Machine-learning estimates for possibly hypothetical materials (not calculations).

## YIr<sub>2</sub>/AlGaN<sub>2</sub>(0001) metal-semiconductor junction
ML-r2SCAN with HSE06 band edges results
remark: this method failed a lab check
n-type barrier height: 1.55 eV

## PdSi<sub>2</sub>F<sub>3</sub> in Cmc2<sub>1</sub>
ML-r2SCANh results
remark: without LO-TO splitting
highest optical phonon frequency at Γ: 822 cm⁻¹

## RbLaW<sub>2</sub>O<sub>8</sub> in C2/m
ML-r2SCAN meta-GGA results
static k value: 13.0

## ErSb/In<sub>2</sub>AsP(001) metal-semiconductor junction
ML-r2SCAN meta-GGA results
interface energy per unit area: -0.08 J/m2